a Sr (111)/NaTaO$_3$ (001) stack was studied in ML-r²SCAN+rVV10 (remark: this method failed a lab check), where its work of separation equals 1.38 J/m2.
A (10$\bar{1}$2) slab of CsCa$_2$NH$_2$ (P$\bar{3}$m1, No. 164) (from the bulk band edges) was studied in ML-r²SCAN+rVV10, where its valence band maximum below the vacuum level equals 2.58 eV.
a crystalline MoZrN$_2$ electrode on ZrO$_2$, interfacial oxygen 2 nm⁻² was studied in ML-r2SCAN (remark: a learned potential made the glass), where its ideal work of separation with unrelaxed surfaces equals 4.41 J/m2.
the SrSn$_{0.75}$Ti$_{0.25}$O$_3$/Sr$_{0.5}$Ca$_{0.5}$Zr$_{0.5}$Hf$_{0.5}$O$_3$ heterojunction on PrScO$_3$(001) was studied in an ML model of a dielectric-dependent hybrid+SOC (remark: this method failed a lab check), where its CBO (second layer − the first layer) equals 1.05 eV.
the GaSb/In$_{0.125}$Ga$_{0.875}$As$_{0.125}$Sb$_{0.875}$ heterojunction on In$_{0.625}$Al$_{0.375}$As(001) was studied in ML-HSE06+SOC (remark: this method failed a lab check), where its VBO (first layer − the second layer) equals 0.04 eV.
Within ML-BEEF-vdW, on RPBE's structures, a (10$\bar{1}$4) slab of Sc$_{20}$Al$_3$Zn$_{15}$Sb$_2$ (R$\bar{3}$m, No. 166) is found to have an energy of adsorption E$_{ad}$ of hydrogen at the BEEF-vdW level of -0.90 eV.
Within ML-r2SCAN, the ZrNi/CdSe (0001) interface is found to have an interface energy of -0.43 J/m2.
Within ML-r²SCAN+rVV10 with HSE06 band edges, a Na (110)/YAlO$_3$ (001) stack is found to have an E$_c$ − E$_F$ at the interface of 2.56 eV.
Within ML-r2SCAN, KBaAlH$_6$ (F$\bar{4}$3m, No. 216) is found to have a K$_0$ of 31.0 GPa.
Within ML-r²SCAN with HSE06 band edges, the ZrGe/AlGaN$_2$ (10$\bar{1}$0) interface (remark: this method failed a lab check) is found to have an E$_c$ − E$_F$ at the interface of 1.60 eV.
Within ML-r²SCAN+rVV10, quasi-harmonic to first order, Sr$_{14}$Li$_7$LaAl$_7$Ge$_{17}$ (P1, No. 1) is found to have an average linear CTE at 300 K (r2SCAN) of 14.7 ppm/°C.
Within ML-HSEsol, Rb$_6$TlPb$_8$Br$_{24}$ (C2, No. 5) is found to have a ΔE$_f$ of -1.23 eV per atom.
Within ML-r2SCAN, ZnBe$_3$Te$_4$ (R3m, No. 160) is found to have a mean κ$_{lat}$ at 300 K with no phonon–isotope scattering (r2SCAN phonon BTE) of 29.0 W/m·K.
InAs/GaAs0.1875Sb0.8125 on InP(110) was studied in ML-HSE06+SOC (remark: this method failed a lab check), where its CBO (second layer − the first layer) equals 0.77 eV.
A (331) slab of Fe$_2$RhSb (Fm$\bar{3}$m, No. 225) was studied in ML-r2SCAN, where its surface formation energy equals 1.04 J/m2.
monolayer PtSe2 on Hf(0001) was studied in ML-r²SCAN+rVV10 with HSE06 band edges (remark: this method failed a lab check), where its E$_c$ − E$_F$ at the interface equals 1.34 eV.
Within ML-r²SCAN+rVV10, Au(111) on Nb2O5(110) (B-type pentoxide structure) (remark: this method failed a lab check) is found to have a work of separation of 0.68 J/m2.
Within ML-r²SCAN+rVV10, Sc$_5$Sb$_4$S (Pmm2, No. 25) is found to have a shear modulus of elasticity of 44.2 GPa.
Within ML-r2SCAN, Nd and Ti on each other's sites in NdTiSi (Cmcm) (charge: 0) is found to have a defect formation energy E$_{form}$ of a closely spaced antisite pair of 2.24 eV.
Within ML-r2SCAN, Nb6InGa (R-3) is found to have a Drude plasma frequency of 3.74 eV.
Within ML-HSE06, Ac$_5$(CrO$_3$)$_2$(CrO$_4$)(OH)$_4$·2H$_2$O (P2$_1$/m, No. 11) is found to have a predicted energy band gap of 3.52 eV.
trigonal Ta$_2$C (0001)/orthorhombic Ag$_2$SO$_4$ (001) was studied in ML-r²SCAN+rVV10 with HSE06 band edges (remark: this method failed a lab check), where its E$_c$ − E$_F$ at the interface equals 0.79 eV.
Rb12La3Np9BeCd2O39 (P-1) was studied in ML-r2SCAN, where its conduction-band effective mass equals 12.2 m₀.
Cu$_2$CdGeTe$_2$S$_2$ (C2, No. 5) was studied in ML-r2SCAN, where its static dielectric constant κ equals 14.2.